Approximate values from a learned model for possibly hypothetical materials (not first-principles results).

Q: What does ML-hybrid DFT (HSE06) give for a-As6Sb22Te53S19 (at.%) (remark: a learned potential made the glass)?
A: The predicted gap without tail states is 1.31 eV.